Machine-learning estimates, not calculations

We ran ML-HSE06 on B on Mg's site next to I on O's site in MgO (space group Fm-3m) and found that its binding energy with the Fermi level at the valence band's top is 1.25 eV.
We ran ML-HSE06 on a nearest-neighbor pair of Si in place of one In atom and an Al_In substitution in zinc-blende InP and found that its binding energy of the +1 complex is -0.06 eV.
We ran ML-HSE06 on a vacancy on the O sublattice directly beside a single Ni interstitial in rutile SnO2 (space group P42/mnm) and found that its energy gain upon v_O(0) + Ni_i(0) → v_O–Ni_i(0) is 0.9 eV.
We ran ML-estimated HSE06 on the 1NN complex of the Te-on-O substitution with the H_i defect in bixbyite In2O3 and found that its energy released by the reaction Te_O(+6) + H_i(+1) → Te_O–H_i(+7) is -1.57 eV.
We ran surrogate HSE06 on a complex of gallium replacing a boron atom and lithium replacing a boron atom in zinc-blende BAs and found that its stabilization energy of the pair in Ga_B(0) + Li_B(0) → Ga_B–Li_B(0) is 0.25 eV.
When the nearest-neighbour configuration of the W_Zr substitutional defect and the Ga-on-Zr substitution in monoclinic ZrO2 is calculated with ML-estimated HSE06, the reaction energy gain for Ga_Zr(0) + W_Zr(+2) → Ga_Zr–W_Zr(+2) is 0.37 eV.
When an extra, interstitial hydrogen atom paired with a lithium interstitial in monoclinic HfO2 is calculated with ML-estimated HSE06, the pair binding energy for a Fermi level at mid-gap is -0.09 eV.
When a vacancy of Te next to interstitial Fe in ZnTe (space group F-43m) is calculated with ML-HSE06, the binding energy (positive if they attract) (v_Te(0) + Fe_i(+1) → v_Te–Fe_i(+1)) is 0.79 eV.